Rough figures, taken from calculations and perturbed at random

We ran approximate DFT-HSE06 on the In–Sc complex (In_Hf–Sc_Hf) in monoclinic HfO₂ and found that its (0/−1) level relative to the valence band maximum is 0.17 eV.
We ran approximate DFT-HSE06 on the C–F complex (Cᵢ–Fᵢ) in 4H-CSi in #186 and found that its (−1/−2) level relative to the valence band maximum is 2.69 eV.